A fitted model's guesses (not simulated directly)

Calculations on Ba2Na3U4O18 [Immm] with ML-r2SCAN+U yield a mean electron mass of 22.8 m_e.
With ML-DFT-r2SCAN, we obtain for CeBi2Sb2Pt3O16 [P1] (temperature: 300) a mean lattice thermal conductivity with one isotope of each element at 300 K by the Boltzmann equation in r2SCAN of 6.1 W/(m K).
With ML-DFT-r2SCAN, we obtain for a dilute S solute in Y [P63/mmc] a heat of solution from its element of -2.50 eV.
With ML-r2SCAN+rVV10 with HSE06 band edges, we obtain for the Mg(0001)–single-layer α-In₂Se₃ (tetrahedral In down) interface (remark: this method failed a lab check) an electron barrier of 0.07 eV.
Calculations on the (001) surface plane of Mn₂Pt [No. 63] with ML-DFT-r2SCAN yield a surface energy of 1.74 J/m2.
With ML-r2SCAN with HSE06 band edges, we obtain for Ir on Ga's site in ZnInGaO4 [R3m] (remark: further charges may be stable) a transition level above valence band (+1/0) of 1.96 eV.
Calculations on amorphous Hf56Y22Al13Cu9 oxide with ML-r2SCAN with HSE06's shift (remark: a learned potential made the glass; this method failed a lab check) yield an estimated Tauc gap of 4.72 eV.
Calculations on the (001) surface of CsAgP2O6 [P21/c] with ML-DFT-r2SCAN yield an ionization energy of 5.47 eV.
With ML-r2SCAN+U, we obtain for Ag₄Cd₃F₂₄MgY₄ [No. 163] a hole mass of 19.4 m_e.
Calculations on amorphous Ge69Pd17Ba10Sr4 oxide with ML-r2SCAN+rVV10 (remark: a learned potential made the glass) yield a formation energy of -1.84 eV/atom.
With ML-r2SCAN, with HSE06's ε∞, we obtain for GaNd₃O₆ [No. 36] a static permittivity of 14.0.
Calculations on Al3BO6 [Cmc21] with ML-DFT-r2SCAN yield a mean lattice thermal conductivity with one isotope of each element at 300 K by the Boltzmann equation in r2SCAN of 12.6 W/(m K).
Calculations on crystalline HfTiN₂ on a ZrO₂ substrate with ML-DFT-r2SCAN (remark: a learned potential made the glass; this method failed a lab check) yield an effective work function of 3.54 eV.
With ML-r2SCAN+D4, we obtain for Sb2OS2 [C2/m] a bulk modulus of 26.4 GPa.
With ML-DFT-HSE06, we obtain for Ge(Ti) in BaO₅Ti₂ [No. 62] (remark: further charges may be stable) a transition level above valence band (+1/0) of 0.90 eV.
With ML-r2SCAN+U, we obtain for Ba₂Cr₂GaO₇Y [No. 46] a mean electron mass of 0.77 m_e.